Estimated by a model fitted to DFT

With surrogate r2SCAN+rVV10, we obtain for R-3m B6O(0001) on I-42d CaGeN2(101) a W_sep of 2.37 J m-2.
Calculations on WS2(0001) covered by LaRh(111) with surrogate r2SCAN+rVV10 (remark: this method failed a lab check: work of separation) yield a W_sep of 0.9 J m-2.
With surrogate r2SCAN+rVV10, we obtain for P63/mmc Ti3Al(0001) on P63/mmc Zr3Al3C5(0001) a W_sep of 3.11 J m-2.
Calculations on TaNi2(001) covered by Co2Al9(001) with surrogate r2SCAN+rVV10 yield a W_sep of 4.5 J m-2.
Calculations on Be(0001) covered by Ni2Si(001) with surrogate r2SCAN+rVV10 yield a W_sep of 3.28 J m-2.
With surrogate r2SCAN+rVV10, we obtain for K(110) on a Mg-terminated MgB2(0001) substrate (remark: this method has passed no lab check, and failed one on pairs that react) a W_sep of 0.57 J m-2.
With surrogate r2SCAN+rVV10, we obtain for CaAl4O7(100) covered by bcc W(110) (remark: this method failed a lab check: work of separation) a W_sep of 1.33 J m-2.
With surrogate r2SCAN+rVV10, we obtain for InGaP2(100) [zincblende (110)] covered by RbF(100) a W_sep of 0.41 J m-2.
With surrogate r2SCAN+rVV10, we obtain for Li(110) on a HfSi(111) substrate (remark: this method has passed no lab check, and failed one on pairs that react) a W_sep of 1.85 J m-2.
With surrogate r2SCAN+rVV10, we obtain for Pt3Sn(111) on a SnO2(100) substrate (remark: this method failed a lab check: a work of adhesion's change between two substrates) a W_sep of 1.26 J m-2.
Calculations on TaAs(001) covered by SrNbO3(101) with surrogate r2SCAN+rVV10 yield a W_sep of 3.23 J m-2.
With surrogate r2SCAN+rVV10, we obtain for C2/m CoGe(110) on Fm-3m YN(100) (remark: this method failed a lab check: work of separation) a W_sep of 1.6 J m-2.
With surrogate r2SCAN+rVV10, we obtain for PbClF(001) covered by monoclinic MoO2(010) (remark: this method failed a lab check: work of separation) a W_sep of 0.33 J m-2.
With surrogate r2SCAN+rVV10, we obtain for Mo3B2(100) covered by Co2MnSi(211) a W_sep of 4.06 J m-2.
With surrogate r2SCAN+rVV10, we obtain for CuCrO2(1-102) covered by InN(11-20) a W_sep of 1.51 J m-2.
Calculations on AlAs(110) covered by CuInS2(110) with surrogate r2SCAN+rVV10 yield a W_sep of 1.63 J m-2.
With surrogate r2SCAN+rVV10, we obtain for LaZn(110) covered by CaTi2O4(021) a W_sep of 2.73 J m-2.
Calculations on Pd4S(110) covered by TiAl3(112) with surrogate r2SCAN+rVV10 yield a W_sep of 3.97 J m-2.
With surrogate r2SCAN+rVV10, we obtain for BeSe(100) covered by Li3P(0001) a W_sep of 1.13 J m-2.
Calculations on Sc2Te3(001) covered by Cs2PtCl6(110) with surrogate r2SCAN+rVV10 yield a W_sep of 0.27 J m-2.
With surrogate r2SCAN+rVV10, we obtain for P4/mmm TiAlN2(001) [rock salt (100)] on Pnma BaH2(001) (remark: this method failed a lab check: work of separation) a W_sep of 0.99 J m-2.
With surrogate r2SCAN+rVV10, we obtain for Nd(0001) covered by Ti5Si3(0001) a W_sep of 2.74 J m-2.
Calculations on ZrMo2(100) covered by YPd3(100) with surrogate r2SCAN+rVV10 yield a W_sep of 4.27 J m-2.
With surrogate r2SCAN+rVV10, we obtain for CrB4(001) covered by Ta2N(11-2-1) a W_sep of 4.46 J m-2.
With surrogate r2SCAN+rVV10, we obtain for MnO2(100) covered by TaN(11-20) [P-62m] (remark: this method failed a lab check: work of separation) a W_sep of 2.3 J m-2.
With surrogate r2SCAN+rVV10, we obtain for BaPdS2(010) covered by tetragonal YSi2(001) (remark: this method failed a lab check: work of separation) a W_sep of 0.59 J m-2.
Calculations on Li(100) covered by ScGe(001) with surrogate r2SCAN+rVV10 yield a W_sep of 1.45 J m-2.
Calculations on SrHfO3(001) covered by CuBr(110) with surrogate r2SCAN+rVV10 yield a W_sep of 1.08 J m-2.
Calculations on Pd(111) covered by TiIr3(111) with surrogate r2SCAN+rVV10 yield a W_sep of 4.97 J m-2.
Calculations on RbHoS2(10-14) covered by ScAl3(110) with surrogate r2SCAN+rVV10 (remark: this method failed a lab check: work of separation) yield a W_sep of 1.07 J m-2.
With surrogate r2SCAN+rVV10, we obtain for I4/mmm Pt2Si(100) on P42/mnm CrO2(100) a W_sep of 1.39 J m-2.
With surrogate r2SCAN+rVV10, we obtain for HfGeO4(001) covered by CuAl2(101) (remark: this method failed a lab check: work of separation) a W_sep of 1.25 J m-2.